Q: What does ML-r²SCAN+rVV10 give for monoclinic K2Rb7Bi2Sb4Br27 (space group P2/m)?
A: The mean electron mass is 0.72 electron masses.

Q: What does ML-r²SCAN give for tetragonal Ir4PtGa5 (space group P4/mmm)?
A: The bulk modulus is 230 GPa.

Q: What does ML-r²SCAN+rVV10 give for the Sn_In–In_Sn double antisite in tetragonal In2SnS (space group I-42d) (charge: 0)?
A: The energy to exchange two nearby atoms is 0.75 eV.

Q: What does ML-r²SCAN give for NiPt3B (space group R-3)?
A: The shear modulus is 48.2 GPa.

Task: estimate the ML-r²SCAN result for rhombohedral CsAg(BF4)2 (space group R-3).
Answer: bulk modulus 18.1 GPa

Q: What does ML-r²SCAN with HSE06 band edges give for a U vacancy in monoclinic KCuU2V2O12 (space group Pc) (in the growth that favours it most) (remark: further charges may be stable)?
A: The formation energy with Fermi level in mid gap is 3.91 eV.

Q: What does ML-r²SCAN+rVV10 give for triclinic C11H10Cl4P2Pd (space group P1)?
A: The hole mass is 9.2 m_e.

Q: What does ML-HSE06+SOC give for the InGaAs (In content 43.75%)/GaAsP (P content 37.5%) heterojunction grown on GaAs(001) (remark: this method failed a lab check)?
A: The electron barrier from the first layer into the second is 0.55 eV.

Task: estimate the ML-r²SCAN+rVV10 with HSE06 band edges result for the hexagonal MoS2(0001)/cubic TbNiSb(100) interface (remark: 4f levels left out).
Answer: valence offset (film less substrate) -0.87 eV

Q: What does ML-r²SCAN give for orthorhombic KHoMo2O8 (space group Pbcn) (at 300 K)?
A: The isotopically pure lattice thermal conductivity is 1.23 W/(m K).

Q: What does ML-r²SCAN give for a dilute Zr impurity in hexagonal La (space group P63/mmc)?
A: The heat of solution from its element is 0.65 eV.

Task: estimate the ML-r²SCAN result for TaHfFe (space group Immm).
Answer: plasma frequency 3.65 eV

Q: What does ML-r²SCAN with HSE06 band edges give for ScAl3/ZnO(0001) (remark: this method failed a lab check)?
A: The electron barrier is -0.62 eV.

Q: What does ML-r²SCAN+rVV10 give for single-layer TiS3/Os(0001)?
A: The unrelaxed work of separation is 2.99 J/m².

Task: estimate the ML-r²SCAN+rVV10 result for bilayer BaPTe3 (remark: this method failed a lab check).
Answer: work of separation 0.284 J/m²

Task: estimate the ML model of the study of adsorption in HSE06+D4 (starting from r²SCAN's structures) result for the (101) surface of PdGeSe2 (space group Pmn21).
Answer: adsorption energy of H2O by HSE06+D4 -0.55 eV

Task: estimate the ML-r²SCAN result for crystalline Ir3Zn on amorphous Al2O3 (remark: a learned potential made the glass; this method failed a lab check).
Answer: effective work function 5.12 eV

Q: What does ML-r²SCAN+rVV10 give for single-layer BiOI/TaN(110)?
A: The unrelaxed work of separation is 1.20 J/m².

Q: What does ML-r²SCAN give for HfNi2Si2 on AlN(000-1)?
A: The interface energy is 1.98 J/m².

Task: estimate the ML-r²SCAN+rVV10 result for amorphous B0.38Hf0.34Si0.28O1.32N0.33 (remark: a learned potential made the glass).
Answer: Young's modulus 94 GPa

Q: What does ML-r²SCAN give for the (210) surface of Mn3In (space group Fm-3m)?
A: The work function is 4.07 eV.

Q: What does ML-r²SCAN give for tetragonal MgTiRhZn (space group P4mm)?
A: The estimated band gap is 0.00 eV.

Q: What does ML-r²SCAN+rVV10 give for Sb(0001) on an YVO4(110) (zircon structure) substrate (remark: this method failed a lab check)?
A: The work of separation is 0.26 J/m².

Q: What does ML-GGA-PBEsol give for orthorhombic Zr3NiSb8 (space group Amm2)?
A: The resistivity at 300 K is 39.4 μΩ cm.